Surrogate-model predictions

CoSi₂(111) on top of WC(10-11); surrogate r2SCAN+rVV10; work of interfacial separation 3.66 J m-2